Estimates from a network trained on simulations (not calculations).

According to ML-r²SCAN+rVV10, Co3Fe6Ga3Sb2 (P-6m2, No. 187) has a formation energy of 0.01 eV/atom. According to ML-DFT (r2SCAN), V2CS (P63/mmc) has a predicted energy gap of 0.00 eV. According to an ML model of a dielectric-dependent hybrid + SOC, the KNbO3/KTa0.5Sb0.5O3 interface (substrate: BaHf0.25Ti0.75O3(001)) (remark: this method failed a lab check) has a conduction band offset E_c(KTa0.5Sb0.5O3) − E_c(KNbO3) of 1.38 eV. According to ML-hybrid DFT (HSE06), a-Sb30Se31S39 (remark: a learned potential made the glass) has a predicted E_g excluding tail states of 1.64 eV.